A fitted model's guesses for materials that may not exist (not first-principles results)

When melt-quenched amorphous Si-Na-B-P-O (cation ratio Si:Na:B:P = 72:12:8:8) is calculated with ML-DFT-r2SCAN (remark: a learned potential made the glass), the dielectric constant κ (static) is 4.43.
We ran ML-DFT-r2SCAN on monoclinic Ce3Y2Hf5N10 (space group C2/m) and found that its G-modulus is 143 GPa.
We ran ML-r2SCAN with HSE06 band edges on the point defect F_O in orthorhombic CdPuO4 (space group Cmmm) (in the growth environment that most promotes this defect) (remark: further charges may be stable) and found that its formation energy (EF = Eg/2) is -0.10 eV.
When melt-quenched amorphous Bi-Si-O (cation ratio Bi:Si = 69:31) is calculated with ML-r2SCAN+rVV10 (remark: a learned potential made the glass), the modulus of elasticity is 51.9 GPa.
When KBrCl3 (space group P1) is calculated with ML-r2SCAN+rVV10, without spin-orbit coupling, over all directions, the CBM effective mass is 2.16 m₀.
We ran ML-r2SCAN with HSE06's shift on melt-quenched amorphous gallium-germanium-antimony-tellurium (26 at.% Ga, 27 at.% Ge, 14 at.% Sb and 33 at.% Te) (remark: a learned potential made the glass; this method failed a lab check) and found that its predicted band gap energy by the Tauc method is 0.56 eV.
We ran ML-DFT-r2SCAN on IrS2 (space group Pnma) and found that its εs is 17.7.
We ran ML-DFT-r2SCAN on the CdZnTe2(001)/LaPd5 interface and found that its interface energy per unit area is -0.24 J/m^2.
We ran ML-DFT-r2SCAN on TlSrPtRuO6 (space group P21/m) and found that its G-modulus is 37.2 GPa.
We ran ML-DFT-r2SCAN on Ca3In2C3O12 (space group Ia-3d) (remark: without LO-TO splitting) and found that its top zone-centre optical mode is 1364 1/cm.
We ran ML-DFT-r2SCAN on Sn2TaO6 (space group C2/c) and found that its G-modulus is 70 GPa.
When a Pt3Sn(111)/rhombohedral MoB2-structured MoB2(01−12) stack is calculated with ML-r2SCAN+rVV10 (remark: this method failed a lab check), the work of separation W_sep is 3.51 J/m^2.
We ran ML-r2SCAN+rVV10 on trigonal Cs2SnAs2S6 (21-31) (space group P-3) (from the bulk band edges) and found that its E_vac − E_VBM is 5.30 eV.
We ran ML-DFT-r2SCAN on tetragonal Ca2GaAsO6 (space group I4/m) and found that its εs is 17.9.
We ran ML-r2SCAN+rVV10 on bilayer Ta2PdTe6 (remark: this method failed a lab check) and found that its ideal work of separation is 0.352 J/m^2.
We ran ML-DFT-r2SCAN on trigonal Ca2Sr4Al3Sb3O18 (space group P-3m1) and found that its G-modulus is 104 GPa.
When SmMn8Si8B7 (space group P-1) is calculated with ML-DFT-r2SCAN, the plasma energy ħω_p is 1.24 eV.
When 1L GeS supported on IrTe2 is calculated with ML-r2SCAN+rVV10, the Wad (unrelaxed) is 0.34 J/m^2.
When the (100) surface of MnSb2S4 (space group C2/m) (from the bulk band edges) is calculated with ML-r2SCAN+rVV10, the E_vac − E_VBM is 4.61 eV.
We ran ML-r2SCAN+rVV10 on an Ir(001)/Al-terminated 312 MAX-structured Ti3AlC2(0001) stack (remark: this method failed a lab check) and found that its work of separation W_sep is 5.40 J/m^2.
We ran ML-DFT-r2SCAN on hexagonal Lu2Tc3In (space group P6_3/mmc) and found that its plasma energy ħω_p is 3.66 eV.
We ran an ML model of a learned potential on melt-quenched amorphous germanium-arsenic-sulfur (10 at.% Ge, 8 at.% As and 82 at.% S) and found that its mass density is 2.29 g/cm3.
When the (110) surface of Ni11MgMo6O24 (space group P1) is calculated with ML-DFT-r2SCAN, the specific surface energy is 1.19 J/m^2.
When a TaO2(100) [P4_2/mnm]/CuAlS2(101) [I-42d] junction is calculated with ML-r2SCAN+rVV10 (remark: this method failed a lab check), the work of separation W_sep is 1.10 J/m^2.
We ran ML-r2SCAN+rVV10 with HSE06 band edges on Ni3Sn4(100) [C2/m] deposited on KF(100) [Fm-3m], fit 2 (remark: this method failed a lab check) and found that its Schottky barrier Φn is 2.69 eV.
We ran ML-r2SCAN+rVV10 on amorphous Si63B37 oxynitride with 25% N (remark: a learned potential made the glass) and found that its modulus of elasticity is 77 GPa.
When hexagonal Hf4GeN3 (space group P6_3/mmc) is calculated with ML-DFT-r2SCAN, the intrinsic resistivity at 300 K is 33.5 μΩ cm.
When LaAlO3 (space group R-3c) is calculated with ML-DFT-r2SCAN, the εs is 26.3.
We ran ML-DFT-r2SCAN on amorphous iron-boron-carbon (81 at.% Fe, 13 at.% B and 6 at.% C) (remark: a learned potential made the glass; the modulus is about 15% above a fully relaxed glass's) and found that its modulus of elasticity is 169 GPa.
We ran ML-DFT-r2SCAN on amorphous SiO2/HfO2 with an oxide layer of 75% Th and 25% Li (remark: a learned potential made the glass; this method failed a lab check; the HfO2 is largely crystalline) and found that its Vth shift is -0.586 V.
We ran ML-DFT-HSE06 on tetragonal Ca3Pb2O7 (space group P4_2/mnm) and found that its predicted band-gap energy is 2.28 eV.
When AuNi7As2 (space group I4/mmm) is calculated with ML-DFT-r2SCAN, the bulk modulus B is 178 GPa.